ML-HSE06 + SOC predicts that In0.25Al0.75P/ZnS0.4375Te0.5625 on GaAs(001) (remark: this method failed a lab check) has an electron barrier from the first layer into the second of 0.43 eV.